Machine-learning estimates, not calculations

wurtzite aluminium nitride, (Sc_Al + Mg_Al) complex by ML-estimated HSE06 => complex binding energy (> 0 is attractive) for Fermi level in the middle of the gap 0 eV
2H-MoS2 (P63/mmc), Sc on Mo's site next to interstitial Li by ML-predicted HSE06 => complex binding energy (> 0 is attractive) for neutral pair from neutral constituents 1.95 eV
monoclinic ZrO2 (P21/c), Ba on Zr's site next to Sr on Zr's site by ML-HSE06 => complex binding energy (> 0 is attractive) for neutral pair from neutral constituents 1.54 eV
cassiterite (tin(IV) oxide), (H_i + Fe_i) complex by ML-predicted HSE06 => complex binding energy (> 0 is attractive) for Fe_i^0 + H_i^+ → (Fe_i-H_i)^+ 0.38 eV
baddeleyite-type hafnium(IV) oxide, (Te_O + B_Hf) complex by ML-estimated HSE06 => complex binding energy (> 0 is attractive) for neutral pair from neutral constituents 3.69 eV
beta-Si3N4 (P63/m), As on N's site next to Zr on Si's site by ML-estimated HSE06 => complex binding energy (> 0 is attractive) for Fermi level at the conduction band minimum 0.52 eV
rutile GeO2 (P42/mnm), Al on Ge's site next to La on Ge's site by ML-HSE06 => complex binding energy (> 0 is attractive) for Fermi level in the middle of the gap -0.35 eV
InGaZnO4 (indium gallium zinc oxide) (#10), (Zr_Zn + Cd_In) complex, atomically ordered alloy by ML-predicted HSE06 => complex binding energy (> 0 is attractive) for Cd_In^0 + Zr_Zn^2+ → (Cd_In-Zr_Zn)^2+ 0.17 eV
4H-carborundum, vanadium interstitial defect adjacent to a Sb atom occupying a Si lattice site by ML-predicted HSE06 => complex binding energy (> 0 is attractive) for Sb_Si^+ + vanadium_i^+ → (Sb_Si-vanadium_i)^2+ -0.25 eV
B4 zinc monoxide, (P_Zn + Mg_Zn) complex by ML-predicted HSE06 => complex binding energy (> 0 is attractive) for Mg_Zn^0 + P_Zn^+ → (Mg_Zn-P_Zn)^+ 0.12 eV
diamond cubic elemental silicon (#227), (Mn_i + H_i) complex by ML-HSE06 => complex binding energy (> 0 is attractive) for H_i^0 + Mn_i^+ → (H_i-Mn_i)^+ 1.93 eV
Si2N2O (Cmc21), As on Si's site next to interstitial H by estimated HSE06 => complex binding energy (> 0 is attractive) for As_Si^- + H_i^- → (As_Si-H_i)^2- 0.14 eV
zinc blende gallium monophosphide (#216), (N_P + As_Ga) complex by ML-estimated HSE06 => complex binding energy (> 0 is attractive) for As_Ga^0 + N_P^0 → (As_Ga-N_P)^0 0.7 eV
quartz (silicon(IV) oxide) (#154), (Si_O + Be_Si) complex by ML-estimated HSE06 => complex binding energy (> 0 is attractive) for Be_Si^- + Si_O^0 → (Be_Si-Si_O)^- 3.64 eV
β-gallium sesquioxide, (Sr_Ga + Sb_Ga) complex by ML-estimated HSE06 => complex binding energy (> 0 is attractive) for Sb_Ga^2+ + Sr_Ga^- → (Sb_Ga-Sr_Ga)^+ 0.83 eV
HfZrO4 (Pc), Ga on Zr's site next to Si on Hf's site, an ordered alloy by ML-HSE06 => complex binding energy (> 0 is attractive) for Ga_Zr^- + Si_Hf^2- → (Ga_Zr-Si_Hf)^3- 0.11 eV